ML estimates for materials that may not exist

Calculations on Ca₂BiMnO₆ (space group #36) with ML-r2SCAN+U yield a lattice vibrational free energy at 298 K of 29 meV atom⁻¹. With ML-r2SCAN+rVV10, we obtain for CrF (space group #62) a lattice vibrational free energy at 298 K of 6 meV atom⁻¹. Calculations on Ca₂Cd₁₄RhS₇O₁₁ (space group #99) with ML-DFT-r2SCAN yield a lattice vibrational free energy at 298 K of -7 meV atom⁻¹. With ML-DFT-r2SCAN, we obtain for SrSn₄(PO₄)₆ (space group #148) a lattice vibrational free energy at 298 K of 69 meV atom⁻¹. Calculations on BiTb₇Te₁₂ (space group #12) with ML-r2SCAN+rVV10 yield a lattice vibrational free energy at 298 K of -66 meV atom⁻¹. Calculations on Gd₃CrO₆ (space group #148) with ML-r2SCAN+U yield a lattice vibrational free energy at 298 K of 30 meV atom⁻¹. With ML-r2SCAN+rVV10, we obtain for Li2CdGeTe4 (space group I-42m) a lattice vibrational free energy at 298 K of -41 meV atom⁻¹. With ML-DFT-r2SCAN, we obtain for KLiNb2TeWO12 (space group P21/c) a lattice vibrational free energy at 298 K of 43 meV atom⁻¹. Calculations on MnTaVO₆ (space group #8) with ML-r2SCAN+U yield a lattice vibrational free energy at 298 K of 42 meV atom⁻¹. Calculations on BaMn(SO₄)₂ (space group #2) with ML-r2SCAN+U yield a lattice vibrational free energy at 298 K of 56 meV atom⁻¹. Calculations on Sr₃In₂(PO₄)₄ (space group #14) with ML-DFT-r2SCAN yield a lattice vibrational free energy at 298 K of 56 meV atom⁻¹. Calculations on Ca(S2)2 (space group P21/c) with ML-DFT-r2SCAN yield a lattice vibrational free energy at 298 K of -8 meV atom⁻¹. Calculations on MgBeIn₄O₈ (space group #227) with ML-DFT-r2SCAN yield a lattice vibrational free energy at 298 K of 43 meV atom⁻¹. With ML-DFT-r2SCAN, we obtain for Cu₂MgSiP₂S₂ (space group #5) a lattice vibrational free energy at 298 K of 6 meV atom⁻¹. Calculations on BaLaZnSnF₉ (space group #186) with ML-DFT-r2SCAN yield a lattice vibrational free energy at 298 K of -11 meV atom⁻¹. With ML-r2SCAN+U, we obtain for Mn₃Be₂OsRh₂O₁₅ (space group #10) a lattice vibrational free energy at 298 K of 64 meV atom⁻¹. With ML-DFT-r2SCAN, we obtain for BaPd2Sb2 (space group P4/mmm) a lattice vibrational free energy at 298 K of -66 meV atom⁻¹. Calculations on CaCdS₂ (space group #8) with ML-DFT-r2SCAN yield a lattice vibrational free energy at 298 K of -24 meV atom⁻¹. Calculations on Y₄ZrZn₂RuO₁₂ (space group #15) with ML-r2SCAN+U yield a lattice vibrational free energy at 298 K of 32 meV atom⁻¹. With ML-r2SCAN+U, we obtain for GdCrO4 (space group I4122) a lattice vibrational free energy at 298 K of 38 meV atom⁻¹. Calculations on LaY₅MgAl₄Ni₄ (space group #59) with ML-DFT-r2SCAN yield a lattice vibrational free energy at 298 K of -24 meV atom⁻¹. Calculations on Mg4Al3Ga (space group Pm-3m) with ML-DFT-r2SCAN yield a lattice vibrational free energy at 298 K of -9 meV atom⁻¹. With ML-DFT-r2SCAN, we obtain for Mg3N2 (space group P-3m1) a lattice vibrational free energy at 298 K of 51 meV atom⁻¹. Calculations on AlBiO₃ (space group #148) with ML-DFT-r2SCAN yield a lattice vibrational free energy at 298 K of 44 meV atom⁻¹. With ML-r2SCAN+U, we obtain for Mg₂YO₃ (space group #148) a lattice vibrational free energy at 298 K of 38 meV atom⁻¹. Calculations on Nb2Rh3Ge2 (space group R3m) with ML-DFT-r2SCAN yield a lattice vibrational free energy at 298 K of -19 meV atom⁻¹. With ML-DFT-r2SCAN, we obtain for Tl₃Cd₂S₃Cl₃O₁₁ (space group #173) a lattice vibrational free energy at 298 K of 15 meV atom⁻¹. Calculations on BaTh₂S₅ (space group #14) with ML-r2SCAN+rVV10 yield a lattice vibrational free energy at 298 K of -22 meV atom⁻¹. Calculations on CaAl₂Si₂O₈ (space group #165) with ML-DFT-r2SCAN yield a lattice vibrational free energy at 298 K of 74 meV atom⁻¹. Calculations on Cs2ZnH6 (space group Cmmm) with ML-DFT-r2SCAN yield a lattice vibrational free energy at 298 K of 83 meV atom⁻¹. Calculations on Be₂Sn₂As₃Sb (space group #5) with ML-DFT-r2SCAN yield a lattice vibrational free energy at 298 K of -6 meV atom⁻¹. With ML-DFT-r2SCAN, we obtain for GaTaO₄ (space group #12) a lattice vibrational free energy at 298 K of 46 meV atom⁻¹.